Output of a DFT surrogate for materials that may not exist

We ran ML-r²SCAN on ZrAuGaGe (Pmmm) and found that its plasma energy is 5.91 eV.
When PdV2Se6 (C2/m) is calculated with ML-r²SCAN+rVV10, the plasma energy is 1.89 eV.
When Ca$_2$Au$_4$In$_3$ (Cmce) is calculated with ML-r²SCAN, the plasma energy is 4.31 eV.
We ran ML-r²SCAN on MnPt$_{15}$Cu$_4$ (P4/mmm) and found that its plasma energy is 5.04 eV.
When YMgZn$_2$ (Fm$\bar{3}$m) is calculated with ML-r²SCAN, the plasma energy is 5.62 eV.
When FePt$_4$ZnGa$_2$ (P4/mmm) is calculated with ML-r²SCAN, the plasma energy is 5.47 eV.
We ran ML-r²SCAN on RaNbGa$_9$Pd$_6$Rh$_6$ (Immm) and found that its plasma energy is 3.04 eV.
When YNi$_3$Ga$_2$ (P6/mmm) is calculated with ML-r²SCAN, the plasma energy is 4.78 eV.